Machine-learning estimates, not calculations

[ML-r²SCAN+rVV10] tetragonal Sn (101)/cubic YH2 (110) stack: work of separation = 1.54 J m-2
[ML-r²SCAN+rVV10] cubic TiRu (100)/cubic PbS (100) stack (remark: this method failed a lab check: work of separation): work of separation = 2.66 J m-2
[ML-r²SCAN+rVV10] rhombohedral Ga3PO7 (11-20)/anti-Ruddlesden–Popper Ca4Bi2O (001) stack: work of separation = 2.02 J m-2
[ML-r²SCAN+rVV10] Fm-3m VN(100) on P6/mmm YSi2(11-20): work of separation = 1.24 J m-2